Predictions of a model fitted to DFT for materials that may not exist (not calculations):

Pa-3 PdAs2(110) on a Pna2_1 BiInO3(110) substrate; ML-r²SCAN+rVV10 (remark: this method failed a lab check); work of separation 1.02 J/m²
interface of Ba0.5Pb0.5Zr0.5Ge0.5O3 with KNbO3 on PbHf0.25Ti0.75O3(001); an ML model of a dielectric-dependent hybrid with spin–orbit coupling (remark: this method failed a lab check); electron barrier from the first layer into the second -2.05 eV
Co2Mo3C [P4_132]; ML-r²SCAN; estimated band gap 0.00 eV
ScP (scandium phosphide) [Fm-3m], (111) face; ML-r²SCAN; surface energy 2.13 J/m²
InTiTe [P4/nmm], (105) face; ML-r²SCAN+rVV10; work function 4.20 eV
glassy Mg-Al-Hf-O-N (cation ratio Mg:Al:Hf = 45:42:13, N/(N+O) = 0.45); ML-r²SCAN (remark: a learned potential made the glass); static dielectric constant 11.9
Fm-3m Mg2Sn(111) covered by I4_1/amd MoB(001); ML-r²SCAN+rVV10 with HSE06 band edges (remark: this method failed a lab check); electron barrier -0.06 eV
Ag2Ba2F7 [C2/m]; ML-r²SCAN; static permittivity 10.9